La9P2Pd8Pt9 in Pmmm, orthorhombic | ML-DFT (r2SCAN) | plasma frequency 2.52 eV
amorphous Sc0.7La0.3O1.5/4H-SiC interface | ML-r²SCAN with hybrid band edges (remark: a learned potential made the glass; this method failed a lab check) | electron barrier 0.43 eV